# Predictions of a model fitted to DFT

We ran ML-r²SCAN on a dilute Sb impurity in bct indium and found that its heat of solution from its element is 0.38 eV.
We ran ML-r²SCAN on a dilute Zr impurity in 3C-silver and found that its heat of solution from its element is 0.39 eV.